Estimates for ideal, clean interfaces

According to ML-predicted r2SCAN+rVV10, orthorhombic Na2S5 (011)/tetragonal BiOCl (001) has an interface separation energy of 0.21 J/m^2.
According to ML-predicted r2SCAN+rVV10, tetragonal ZrSiSe (001)/cubic Nb3Au (110) has an interface separation energy of 2.22 J/m^2.
According to ML-predicted r2SCAN+rVV10, TiSi2 (010) [Cmcm]/hexagonal WC (10-10) has an interface separation energy of 4.02 J/m^2.
According to ML-predicted r2SCAN+rVV10, trigonal HfTe2 (0001)/trigonal Ag2BaS2 (10-11) (remark: this method failed a lab check: work of separation) has an interface separation energy of 0.41 J/m^2.